Calculated results with some random noise added

- wurtzite zinc oxide (P6_3mc), S_O-S_O: approximate HSE06 (0/+2) defect level above the top of the valence band 0.47 eV
- monoclinic hafnia (P2_1/c), Ca_Hf-Ba_Hf: approximate HSE06 (remark: the host may rearrange around Ba_Hf–Ca_Hf(-2)) (-4/-2) defect level above the top of the valence band 2.61 eV
- β-silicon nitride, O_i-C_N: approximate HSE06 (0/+1) defect level above the top of the valence band 1.48 eV
- wurtzite gallium nitride, Sc_Ga-Mn_Ga: approximate HSE06 (0/+1) defect level above the top of the valence band 0.86 eV
- rutile tin dioxide, Sb_Sn-Ga_Sn: approximate HSE06 (+1/+2) defect level above the top of the valence band -0.57 eV
- monoclinic zirconium dioxide, Sr_Zr-C_O: approximate HSE06 (0/+2) defect level above the top of the valence band 2.81 eV
- cubic yttria, V_O-Zr_Y: approximate HSE06 (+2/+3) defect level above the top of the valence band 2.74 eV
- diamond cubic Si (Fd-3m), Pt on Si's site next to Sb on Si's site: approximate HSE06 (remark: at or just beyond a band edge in HSE06) (+1/+2) defect level above the top of the valence band 0.03 eV
- rhombohedral LAO, N_O-Hf_Al: approximate HSE06 (0/+2) defect level above the top of the valence band 0.98 eV
- cubic diamond (carbon), S_C-O_C: approximate HSE06 (remark: O_C–S_C(-1) has rearranged away from the named sites; O_C–S_C(-2) has rearranged away from the named sites) (-2/-1) defect level above the top of the valence band 5.5 eV
- β-Ga2O3 (C2/m), Zr on Ga's site next to a vacancy of O: approximate HSE06 (remark: Zr_Ga–v_O(+3) has rearranged away from the named sites) (+1/+3) defect level above the top of the valence band 2.17 eV
- HfZrO4 (Pc), Sc on Hf's site next to Ti on Hf's site, an ordered alloy: approximate HSE06 (-3/-2) defect level above the top of the valence band 5.04 eV
- α-quartz SiO2 (P3221), Ge on Si's site next to interstitial O: approximate HSE06 (-1/0) defect level above the top of the valence band 4.54 eV
- hexagonal lanthana, Al_La-Al_La: approximate HSE06 (remark: some electrons of Al_La–Al_La(-2) may be the host's own) (-2/0) defect level above the top of the valence band 5.24 eV